Machine-learning estimates, not calculations

P63/mmc Nb4AlC3(0001) on P63/mmc YCuO2(11-20) | estimated r²SCAN+rVV10 (remark: this method failed a lab check: work of separation) | interfacial work of separation: 1.82 J m⁻²